compound & space group & theory & highest zone-center longitudinal optical phonon frequency [cm-1] \\
\hline
monoclinic Bi1 La1 Ni2 O10 P2 & P2$_{1}$/m & ML-r2SCAN+U & 1115 \\
Lu6Sn4O17 & P2/c & ML-DFT (r2SCAN) & 738 \\
Fe4SbP3H16Br12 & Cmcm & ML-r2SCAN+U+rVV10 & 2741 \\
CuGaTeSe & I212121 & ML-DFT (r2SCAN) & 239 \\
Li10C14S25F2 & F23 & ML-DFT (r2SCAN) & 1209 \\
monoclinic Al1 Cd1 Mn1 O3 & Cm & ML-DFT (r2SCAN) & 790 \\
orthorhombic Ga1 N1 O1 Zn1 & Pmc2$_{1}$ & ML-DFT (r2SCAN) & 742 \\
LiHo2(CN2)2F3 & C2/c & ML-DFT (r2SCAN) & 2227 \\
monoclinic Ba3 O9 V1 Zr2 & C2/m & ML-r2SCAN+U & 782 \\
monoclinic O12 S5 Si3 Sr6 Ta2 & P2$_{1}$ & ML-DFT (r2SCAN) & 1053 \\
orthorhombic Se2 Te1 Y2 & Immm & ML-r2SCAN+rVV10 & 247 \\
VF3 & P-1 & ML-r2SCAN+U+rVV10 & 690 \\